Estimates from a network trained on simulations for real and hypothetical materials

ML-r²SCAN+rVV10 with HSE06 band edges gives wolframite-type InTaO₄ (010) with a Ga (010) overlayer a barrier height Φ_Bn of 1.50 eV.
ML-r²SCAN+rVV10 with HSE06 band edges predicts that V(110) on HfSiO4(100) (zircon structure) has a barrier height Φ_Bn of 2.39 eV.
ML-r²SCAN+rVV10 with HSE06 band edges predicts that Co(0001) on SnO2(100) (rutile structure) has a barrier height Φ_Bn of -0.24 eV.
ML-r²SCAN+rVV10 with HSE06 band edges gives SiO₂ (0001) (quartz type) with a Cu (111) overlayer a barrier height Φ_Bn of 2.65 eV.
ML-r²SCAN+rVV10 with HSE06 band edges predicts that rock salt-type KCl (001) with an Ir (001) overlayer has a barrier height Φ_Bn of 3.19 eV.
ML-r²SCAN+rVV10 with HSE06 band edges gives CuPd(110) on Al2O3(01−12) (corundum structure) a barrier height Φ_Bn of 4.45 eV.
ML-r²SCAN+rVV10 with HSE06 band edges gives bixbyite-type Y₂O₃ (110) with an Ir (001) overlayer a barrier height Φ_Bn of 2.71 eV.
ML-r²SCAN+rVV10 with HSE06 band edges gives wolframite-type MgWO₄ (−111) with a V (110) overlayer a barrier height Φ_Bn of 0.72 eV.